Machine-learning estimates, not calculations

Task: estimate the ML-estimated r2SCAN+rVV10 result for Fd-3m ScNi2(111) on Fm-3m VN(100).
Answer: work of separation W$_{sep}$ 2.77 J m-2

Task: estimate the ML-estimated r2SCAN+rVV10 result for Fm-3m Ag(110) on R-3m KYS2(0001) (remark: this method failed a lab check: work of separation).
Answer: work of separation W$_{sep}$ 0.3 J m-2

Task: estimate the ML-estimated r2SCAN+rVV10 result for I4/mcm Ir3Si(101) on R-3c Al2O3(01-12) (remark: this method failed a lab check: work of separation).
Answer: work of separation W$_{sep}$ 1.72 J m-2

Task: estimate the ML-estimated r2SCAN+rVV10 result for R-3c Zr3O(0001) on P4/mmm TiAlN2(001) [rock salt (100)].
Answer: work of separation W$_{sep}$ 3.37 J m-2

Task: estimate the ML-estimated r2SCAN+rVV10 result for the rock-salt MgO(100)/hexagonal CrSi$_{2}$(10-10) interface.
Answer: work of separation W$_{sep}$ 1.03 J m-2

Task: estimate the ML-estimated r2SCAN+rVV10 result for C2/m NbAs2(20-1) on P21/c ZrO2(11-1) (remark: this method failed a lab check: work of separation).
Answer: work of separation W$_{sep}$ 0.91 J m-2

Task: estimate the ML-estimated r2SCAN+rVV10 result for the tetragonal SrTiN$_{2}$(001)/cubic Xe(100) interface.
Answer: work of separation W$_{sep}$ 0.25 J m-2

Task: estimate the ML-estimated r2SCAN+rVV10 result for C2/m TaSb2(20-1) on P63/mmc Er(10-10).
Answer: work of separation W$_{sep}$ 2.54 J m-2